A machine-learned model estimated all of the following values to approximate the stated functional; they are not calculations or measurements. Some random noise has been added.

The interface segregation energy that surrogate r2SCAN assigns to the amorphous Al0.5Ca0.5O0.91N0.23/Si3Ge(001) interface with Ga on a host lattice site (remark: an idealized interface; a learned potential made the glass) is -0.5 eV.
Checked the surrogate r2SCAN+rVV10 relaxed work of adhesion for the Sb(0001)/orthorhombic perovskite-type LaGaO3(120) interface with F at a coverage of 0.80 ML (remark: this method failed a lab check: a work of adhesion's change between two substrates) and got 0.9 J/m².
Note that the surrogate r2SCAN segregation energy (final minus initial energy as the dopant leaves the semiconductor interior for the best interface site) for the Zn interstitial located at the Si(001)/amorphous Zr0.7La0.3O1.85 boundary (remark: an idealized interface; a learned potential made the glass) is -1.62 eV.
For the attachment energy (one extra neutral interstitial joining a neutral cluster, positive if bound) for the defect in silicon made by adding one Zr atom in an interstitial position to the SeV complex, the surrogate HSE06 value is about 2.3 eV.
With exchange and correlation described by surrogate r2SCAN+rVV10, the relaxed separation work for the Sb(0001)/Sr2TiO4(001) (K2NiF4 structure) boundary decorated with 1.0e15 B atoms per square centimetre (remark: this method failed a lab check: a work of adhesion's change between two substrates) is about 0.7 J/m2.
The surrogate r2SCAN data give the bulk-to-interface transfer energy (dopant energy at the best interface site minus that in the semiconductor) for one Sc atom in an interstitial position at an interface site in the Ca5Ge3/SiGe(110) stack (remark: an idealized interface) as -2.13 eV.
This section concerns substitutional As at the interface of Si(001) with an overlayer of amorphous Ga2O3 (remark: an idealized interface; a learned potential made the glass), whose segregation energy (dopant energy at the best interface site minus that inside the semiconductor) in surrogate r2SCAN is about -0.7 eV.
The predicted segregation energy for Sn on the Si sublattice at the interface that SiGe(001) forms with ScIn3 (remark: an idealized interface), using surrogate r2SCAN, is -0.29 eV.
For zinc-blende GaSb with As occupying one Ga site sitting right next to the Ti interstitial (remark: all defects neutral), surrogate HSE06 gives the defect-defect binding energy as about 0.9 eV.
